Estimates from a network trained on simulations for real and hypothetical materials.

According to ML-r2SCAN+rVV10, KNpCl6 (R-3) has a CB1–CB2 separation within the CBM spin channel of 0.0 eV.
According to ML-r2SCAN+U+rVV10, TlMnScCl6 (C2) has a CB1–CB2 separation within the CBM spin channel of 0.0 eV.
According to ML-r2SCAN, MnAsO<sub>2</sub>At (P2<sub>1</sub>/m) has a CB1–CB2 separation within the CBM spin channel of 0.1 eV.
According to ML-r2SCAN+U, Be2MnF6 (C2/c) has a CB1–CB2 separation within the CBM spin channel of 1.3 eV.
At the ML-r2SCAN level, Fr2KEuF6 (Fm-3m) shows a CB1–CB2 separation within the CBM spin channel of 4.0 eV.
At the ML-r2SCAN+U level, MoO(OH) (P2<sub>1</sub>/m) shows a CB1–CB2 separation within the CBM spin channel of 0.1 eV.
At the ML-r2SCAN+rVV10 level, CrSeBr (Pmmn) shows a CB1–CB2 separation within the CBM spin channel of 0.0 eV.
According to ML-r2SCAN+U+rVV10, Rb<sub>2</sub>MnBeTl<sub>2</sub>F<sub>8</sub> (P2<sub>1</sub>/m) has a CB1–CB2 separation within the CBM spin channel of 0.3 eV.
At the ML-r2SCAN+rVV10 level, Pt<sub>7</sub>H<sub>9</sub>CuNO<sub>7</sub>P<sub>2</sub> (P-1) shows a CB1–CB2 separation within the CBM spin channel of 0.2 eV.
At the ML-r2SCAN+U level, Na<sub>2</sub>Co<sub>2</sub>O<sub>3</sub> (Pnma) shows a CB1–CB2 separation within the CBM spin channel of 0.4 eV.
According to ML-r2SCAN+U, Hf<sub>11</sub>FeO<sub>24</sub> (P1) has a CB1–CB2 separation within the CBM spin channel of 1.6 eV.
According to ML-r2SCAN, Ba<sub>2</sub>SrZn<sub>6</sub>Mo<sub>3</sub>N<sub>12</sub> (R3c) has a CB1–CB2 separation within the CBM spin channel of 0.0 eV.
According to ML-r2SCAN+U, Sr<sub>4</sub>ZnMoO<sub>8</sub> (C2/m) has a CB1–CB2 separation within the CBM spin channel of 0.2 eV.
At the ML-r2SCAN level, Gd<sub>2</sub>FeO<sub>4</sub> (Cmce) shows a CB1–CB2 separation within the CBM spin channel of 0.3 eV.
According to ML-r2SCAN+rVV10, Ca3PuBr8 (R-3m) has a CB1–CB2 separation within the CBM spin channel of 0.2 eV.
At the ML-r2SCAN+U+rVV10 level, Mn<sub>2</sub>FeBr<sub>3</sub>Cl<sub>3</sub> (P2<sub>1</sub>) shows a CB1–CB2 separation within the CBM spin channel of 0.0 eV.